All values below are estimates from a machine-learned model of what the named method would give, not calculations or measurements. Some random noise has been added.

According to ML-estimated HSE06, the interstitial trapping energy for the complex formed when the Zn interstitial joins the Si3V complex in Ge (remark: all defects neutral) equals 5.0 eV.
For reference, the ML-estimated HSE06 attachment energy (one extra neutral interstitial joining a neutral cluster, positive if bound) for one Co atom in an interstitial position added to the C2V complex in germanium is about 3.8 eV.
Question: For C occupying one Si site located at the Si(110)/W boundary (remark: an idealized interface), what is the segregation energy (minimum dopant energy over interface sites minus its energy within the semiconductor) in ML-estimated r2SCAN? Answer: -1.18 eV.
[ML-estimated r2SCAN] The segregation energy per dopant atom for an interface between Ir and Si(110) containing a single F interstitial (remark: an idealized interface) is about -1.4 eV.
The entry for the Nb2Se/Si(001) interface with Sb substituting for Si (remark: an idealized interface) records the ML-estimated r2SCAN segregation energy per atom (most stable interface position minus a position inside the semiconductor) as -1.2 eV.
For substitutional Sc on the Mo site as a nearest neighbour of a single Al adatom in monolayer MoSe2, ML-estimated HSE06 gives the binding energy (neutral pair relative to its separate neutral parts, positive if bound) as about 2.11 eV.
Note on the Os(0001)-on-anti-CdI2-type Ta2C(01-12) interface carrying 1.1e15 atoms/cm² of Cl (remark: not checked against measurements): relaxed separation energy per unit area with ML-estimated r2SCAN is 0.4 J/m2.
Here the sequential binding energy (energy with which the preformed neutral cluster holds one further neutral interstitial) for an interstitial O atom bound to a vacancy with four As on neighbouring lattice sites in germanium is given by ML-estimated HSE06 as about 0.6 eV.
Modelling the Be-on-Si substitution at an interface site in the PtTe2/Si(110) stack (remark: an idealized interface) with ML-estimated r2SCAN, one finds that the segregation energy (minimum dopant energy over interface sites minus its energy within the semiconductor) is about -2.0 eV.
